Estimates, from a fitted model

# ML-estimated band gap [eV]; ML-estimated volume per atom [Å³ per atom]; ML-estimated enthalpy of formation from the elements [eV/atom]; ML-estimated characteristic Debye temperature [kelvins]
Cs0.94K0.06Y2S4: 2.5 27.5 -2.15 255
CdI6K4: 4.1 40.9 -1.45 117
Y0.95Co0.05N: 1.8 14.43 -1.86 549
In1.1Na0.6Te2.4: 1.2 33.7 -0.53 137
Er0.94Ho0.06Br3: 5.0 33.9 -2.17 143
Rb2Te0.25W0.75Mo3O12: 2.6 15.99 -2.08 264
Cd2Cu3Bi3O8: 1.7 15.39 -1.05 237
Ru0.9Ge0.1Se2: 0.9 18.33 -0.54 350
KTa2FeCl14: 2.4 26.7 -1.51 157
TiNb2O6: 0.42 11.34 -2.95 600
Yb6SeO12: 3.6 12.52 -3.19 397
OsSeS: 1.5 16.07 -0.46 398
Si0.15TeSn0.85: 0.41 31.2 -0.29 178
LaFeSe3: 0.39 23.0 -1.35 226
InTlGeSe4: 1.8 28.9 -0.49 161
Tb0.9Gd0.1In3S6: 1.2 21.9 -1.15 270